Surrogate-model predictions for possibly hypothetical materials (not first-principles results).

ML-r2SCAN+rVV10 predicts that C12H26N8O10Pt (space group P-1, No. 2) has a cohesive energy per atom with spin-orbit coupling (SOC) of 4.4 eV atom⁻¹.
ML-r2SCAN meta-GGA predicts that B4N3Sc5 (space group P-3m1, No. 164) has a cohesive energy per atom with spin-orbit coupling (SOC) of 6.4 eV atom⁻¹.
ML-r2SCAN meta-GGA gives GeMg9Pt2 (space group I41/amd, No. 141) a cohesive energy per atom with spin-orbit coupling (SOC) of 2.8 eV atom⁻¹.
ML-r2SCAN meta-GGA gives NPuSc2 (space group P63/mmc, No. 194) a cohesive energy per atom with spin-orbit coupling (SOC) of 5.0 eV atom⁻¹.
ML-r2SCAN meta-GGA gives AgAuPd2Te2Ti2 (space group P-4m2, No. 115) a cohesive energy per atom with spin-orbit coupling (SOC) of 3.9 eV atom⁻¹.
ML-r2SCAN meta-GGA gives Pb2Sn2Y (space group Cmcm, No. 63) a cohesive energy per atom with spin-orbit coupling (SOC) of 3.2 eV atom⁻¹.
ML-r2SCAN meta-GGA predicts that CaHf2Zn2 (space group Cmmm, No. 65) has a cohesive energy per atom with spin-orbit coupling (SOC) of 3.6 eV atom⁻¹.
ML-r2SCAN meta-GGA gives AlGa2Ir2PtZr3 (space group Amm2, No. 38) a cohesive energy per atom with spin-orbit coupling (SOC) of 5.9 eV atom⁻¹.
ML-r2SCAN meta-GGA predicts that Ag4Au8Si (space group Pmm2, No. 25) has a cohesive energy per atom with spin-orbit coupling (SOC) of 3.4 eV atom⁻¹.
ML-r2SCAN meta-GGA gives La2P3Pd4Re (space group P-4m2, No. 115) a cohesive energy per atom with spin-orbit coupling (SOC) of 5.0 eV atom⁻¹.
ML-r2SCAN meta-GGA predicts that CoSb5Sc10 (space group I422, No. 97) has a cohesive energy per atom with spin-orbit coupling (SOC) of 4.4 eV atom⁻¹.
ML-r2SCAN meta-GGA predicts that CaMg8Y3 (space group P3m1, No. 156) has a cohesive energy per atom with spin-orbit coupling (SOC) of 2.5 eV atom⁻¹.
ML-r2SCAN+rVV10 predicts that Y3Mn4Bi4As2 (space group Ima2) has a cohesive energy per atom with spin-orbit coupling (SOC) of 3.7 eV atom⁻¹.
ML-r2SCAN+rVV10 predicts that AsISr (space group P21/m, No. 11) has a cohesive energy per atom with spin-orbit coupling (SOC) of 3.5 eV atom⁻¹.
ML-r2SCAN meta-GGA gives Al14C6Ir3Th4W6 (space group Immm, No. 71) a cohesive energy per atom with spin-orbit coupling (SOC) of 6.1 eV atom⁻¹.
ML-r2SCAN meta-GGA gives LaSiTi3 (space group I4mm, No. 107) a cohesive energy per atom with spin-orbit coupling (SOC) of 4.8 eV atom⁻¹.
ML-r2SCAN+rVV10 gives Ag6SnCl8 (space group Fm-3m) a cohesive energy per atom with spin-orbit coupling (SOC) of 2.9 eV atom⁻¹.
ML-r2SCAN+rVV10 gives AgAuSe4Y2 (space group P-6m2, No. 187) a cohesive energy per atom with spin-orbit coupling (SOC) of 4.6 eV atom⁻¹.
ML-r2SCAN+rVV10 predicts that As3H6O6Sm (space group C2/m, No. 12) has a cohesive energy per atom with spin-orbit coupling (SOC) of 4.0 eV atom⁻¹.
ML-r2SCAN+rVV10 predicts that ReNi3B6Rh2 (space group P-3m1) has a cohesive energy per atom with spin-orbit coupling (SOC) of 6.1 eV atom⁻¹.
ML-r2SCAN meta-GGA gives GaLa2Pt9 (space group P4/mmm, No. 123) a cohesive energy per atom with spin-orbit coupling (SOC) of 5.5 eV atom⁻¹.
ML-r2SCAN+rVV10 predicts that CdHfMgTe4 (space group I-4, No. 82) has a cohesive energy per atom with spin-orbit coupling (SOC) of 3.3 eV atom⁻¹.
ML-r2SCAN meta-GGA predicts that MgPtRh2Si (space group P4/mmm, No. 123) has a cohesive energy per atom with spin-orbit coupling (SOC) of 5.1 eV atom⁻¹.
ML-r2SCAN meta-GGA predicts that AuBa6Rh2 (space group C2/m, No. 12) has a cohesive energy per atom with spin-orbit coupling (SOC) of 3.3 eV atom⁻¹.